A fitted model's guesses for known or invented materials:

We ran ML-r²SCAN on rhombohedral RbTbO2 [#166] (remark: without LO-TO splitting) and found that its highest optical phonon frequency at Γ is 471 cm-1.

We ran ML-r2SCAN+rVV10 on cubic La2AuSn [#225] (remark: without LO-TO splitting) and found that its highest optical phonon frequency at Γ is 119 cm-1.

We ran ML-r²SCAN on orthorhombic Mg4Cu2Sc2O9 [#69] (remark: without LO-TO splitting) and found that its highest optical phonon frequency at Γ is 654 cm-1.

When orthorhombic KInZrS4 [#74] is calculated with ML-r²SCAN (remark: without LO-TO splitting), the highest optical phonon frequency at Γ is 349 cm-1.

We ran ML-r²SCAN on ZnSnAs2O7 [Cmcm] (remark: without LO-TO splitting) and found that its highest optical phonon frequency at Γ is 911 cm-1.

When rhombohedral Rb2Cu3O4 [#166] is calculated with ML-r2SCAN+U (remark: without LO-TO splitting), the highest optical phonon frequency at Γ is 613 cm-1.

We ran ML-r2SCAN+U on hexagonal MnFe2IrO6 [#186] (remark: without LO-TO splitting) and found that its highest optical phonon frequency at Γ is 688 cm-1.

When tetragonal AgMn2InTe4 [#121] is calculated with ML-r²SCAN (remark: without LO-TO splitting), the highest optical phonon frequency at Γ is 191 cm-1.

We ran ML-r²SCAN on triclinic K2MgMo2O8·2H2O [#2] (remark: without LO-TO splitting) and found that its highest optical phonon frequency at Γ is 3563 cm-1.

When Se5O8 [C2/m] is calculated with ML-r2SCAN+U (remark: without LO-TO splitting), the highest optical phonon frequency at Γ is 887 cm-1.

When orthorhombic La4Bi2S9 [#62] is calculated with ML-r2SCAN+rVV10 (remark: without LO-TO splitting), the highest optical phonon frequency at Γ is 330 cm-1.

When Ba2Er3Al3Te5S6 [Cmc21] is calculated with ML-r²SCAN (remark: without LO-TO splitting), the highest optical phonon frequency at Γ is 474 cm-1.

We ran ML-r²SCAN on tetragonal Mn7Fe8CuSe16 [#122] (remark: without LO-TO splitting) and found that its highest optical phonon frequency at Γ is 264 cm-1.

When CaIn2O4 [Fd-3m] is calculated with ML-r2SCANh (remark: without LO-TO splitting), the highest optical phonon frequency at Γ is 598 cm-1.

When monoclinic CsCr3S5 [#12] is calculated with ML-HSEsol (remark: without LO-TO splitting), the highest optical phonon frequency at Γ is 391 cm-1.

When triclinic NaTiV5O14 [#1] is calculated with ML-r2SCAN+U (remark: without LO-TO splitting), the highest optical phonon frequency at Γ is 1004 cm-1.